{"formula": "Ni2SeS3", "sg": "Cc", "xc": "ML-r2SCAN meta-GGA", "estimated band gap [eV]": 0.00}
{"formula": "tetragonal Ba₂Bi₂O₅", "sg": "No. 123", "xc": "ML-r2SCAN meta-GGA", "estimated band gap [eV]": 0.00}